## KCa2Cd2Sb3 in Pnma, (101) surface, from the bulk band edges
ML-HSE06 results
ionization potential: 3.19 eV

## Sr₂WO₅(101) surface in Pnma, no. 62, from the bulk band edges
ML-r²SCAN results
ionization potential: 5.40 eV

## CaHfF₆(110) surface in Cmme, no. 67, from the bulk band edges
ML-r²SCAN results
ionization potential: 9.69 eV

## RuO₂(110) surface in C2/c, no. 15, from the bulk band edges
ML-r2SCAN+rVV10 results
ionization potential: 6.13 eV

## RbSrO₂(010) surface in P1̄, no. 2, from the bulk band edges
ML-HSE06 results
ionization potential: 3.28 eV

## Ba₆LiNbAg₄S₁₀(012̄) surface in P1, no. 1, from the bulk band edges
ML-r²SCAN results
ionization potential: 3.35 eV

## Sb₂O₃(001) surface in P1̄, no. 2, from the bulk band edges
ML-r2SCAN+rVV10 results
ionization potential: 5.42 eV

## ScGa₃C₃(0001) surface in P6₃/mmc, no. 194, from the bulk band edges
ML-HSE06 results
ionization potential: 2.17 eV

## NaBi₂NbO₆(101̄) surface in C2, no. 5, from the bulk band edges
ML-HSE06 results
ionization potential: 6.67 eV

## Ba₅Pu₂O₁₂(010) surface in P1̄, no. 2, from the bulk band edges
ML-HSE06 results
ionization potential: 4.87 eV

## Ba₃V₂Se₈(011̄5) surface in R3̄m, no. 166, from the bulk band edges
ML-r2SCAN+rVV10 results
ionization potential: 5.36 eV

## Na2Cu2Ti4O11 in P-1, (001) surface, from the bulk band edges
ML-r²SCAN results
ionization potential: 5.44 eV